A fitted model's guesses for materials that may not exist (not first-principles results)

Calculations on Mo₃B in P2/m with ML-r2SCAN yield a modulus of rigidity of 127 GPa.
Calculations on the Ti₃O(121) surface in P4₂/n with ML-r2SCAN yield a work function φ of 3.7 eV.
With ML-r2SCAN, we obtain for the TiRu₄Zn₅(100) surface in Cmmm a surface energy per unit area of 1.6 J/m2.
Calculations on AcLu₇Ga₈O₂₄ in Fmm2 with ML-r2SCAN yield an ε(0) of 19.
Calculations on the Ir₃Pt₂P₂(112̄) surface in C2/c with ML-r2SCAN yield a work function φ of 5.2 eV.
Calculations on Cs₃Co₂Ag₄Te₆ in P1̄ with ML-r2SCAN yield a mh* of 1.2 m_e.
With ML-r²SCAN+rVV10 with HSE06 band edges, we obtain for the orthorhombic Bi₂Al₄O₉(001)/tetragonal Cu₂ZnGeSe₄(001) heterojunction a valence band offset (Bi₂Al₄O₉ relative to Cu₂ZnGeSe₄) of -1.9 eV.
Calculations on Na₂GeSiTe₄ in P2₁/c with ML-r²SCAN+rVV10 yield a ΔEf of -0.5 eV/atom.